Surrogate-model predictions

At the estimated HSE06 level, a Mg-for-Si substitution neighboring a Te-for-Si substitution (MgSi–TeSi) in 4H-silicon carbide in P63mc shows a binding energy (positive if they attract) (Mg_Si(-1) + Te_Si(+2) → Mg_Si–Te_Si(+1)) of 1.12 eV.